Output of a DFT surrogate for possibly hypothetical materials.

Substitutional fluorine on the oxygen site (FO) in Be2B2O5 (space group P-1, No. 2) was studied in ML-HSE06 hybrid DFT (remark: further charges may be stable), where its transition level ε(0/-) measured from the VBM equals 5.9 eV.

Within ML-r2SCAN with HSE06 band edges, substitutional boron on the tin site (BSn) in Sn(SeO3)2 (space group P2_1/c, No. 14) (remark: further charges may be stable) is found to have a transition level ε(0/-) measured from the VBM of 1.4 eV.

Within ML-r2SCAN with HSE06 band edges, substitutional gallium on the germanium site (GaGe) in Cd2GeSiP4 (space group I-4, No. 82) (remark: further charges may be stable) is found to have a transition level ε(0/-) measured from the VBM of 0.0 eV.

Within ML-HSE06 hybrid DFT, substitutional chlorine on the oxygen site (ClO) in Ca3SeO2 (space group P-3m1, No. 164) (remark: further charges may be stable) is found to have a transition level ε(0/-) measured from the VBM of 3.7 eV.